MnMg (P4/mmm), (101) surface | ML-DFT-r2SCAN | r²SCAN adsorption energy of CO -1.5 eV
(10-1) Na9O12P3S11Zn3 surface (No. 2) | an ML model of the study of adsorption in HSE06 (starting from r2SCAN's structures) | energy of adsorption of OH from the Heyd–Scuseria–Ernzerhof (HSE06) functional 1.1 eV
Ti2SiB2 (P-6m2), (20-23) surface | ML-RPBE | E_ads of COOH (RPBE) -1.6 eV
(111) Al2AuCu surface (No. 123) | an ML model of the study of adsorption in HSE06 (starting from r2SCAN's structures) | energy of hydrogen adsorption with the Heyd–Scuseria–Ernzerhof (HSE06) functional -0.1 eV
Gd4CuCo3 (Cmmm), (201) surface | ML-RPBE | Ead of O using RPBE -2.1 eV
(20-21) Ag8Mg surface (No. 191) | ML-RPBE | Ead of O using RPBE 0.7 eV
(132) Al3Co5Nd2Si7 surface (No. 71) | ML-RPBE | Ead of H using RPBE -0.6 eV
Li2LaIr9 (P4/mbm), (301) surface | ML-RPBE | Ead of S using RPBE -2.4 eV